These calculated values have been blurred a little, so none is exact

compound & case & method & charge-neutral pair binding energy [eV] \\
\hline
θ-Al2O3 & F_O substitution paired with a Mg_Al substitution & approximate HSE06 & 6.38 \\